Machine-learning estimates, not calculations

- orthorhombic RuB2(110)/cubic Ca(110) junction: ML-r2SCAN+rVV10 work per unit area to separate the interface into two free surfaces 2.8 J/m^2
- tetragonal Sn(100)/cubic YSe(100) junction: ML-r2SCAN+rVV10 work per unit area to separate the interface into two free surfaces 1.33 J/m^2
- R-3 Mo3Te4(01-12) on Fm-3m Co(110): ML-r2SCAN+rVV10 work per unit area to separate the interface into two free surfaces 1.9 J/m^2
- hexagonal TaB2(0001)/trigonal SrMg2As2(10-11) junction: ML-r2SCAN+rVV10 (remark: this method failed a lab check: work of separation) work per unit area to separate the interface into two free surfaces 1.61 J/m^2